an ML model of the study of a defect (r²SCAN, against HSE06's band edges) predicts that the point defect H(i) in In4O12Sn3 (P-1) (remark: further charges may be stable) has a defect formation energy (DFE) with EF at the center of the band gap, under defect-favoring growth conditions of -0.9 eV.
ML-HSE06+SOC gives Al0.4375Ga0.5625As0.5P0.5/In0.0625Al0.9375As on GaAs(001) (remark: this method failed a lab check) a barrier height for holes going from Al0.4375Ga0.5625As0.5P0.5 to In0.0625Al0.9375As of 0.1 eV.
ML-r2SCAN predicts that Sb2ScZn (P4/mmm) has a ΔHf of -0.4 eV per atom.
ML-r2SCAN predicts that the (021) face of Li9N30Ti20 (C2/m) has a workfunction of 4.4 eV.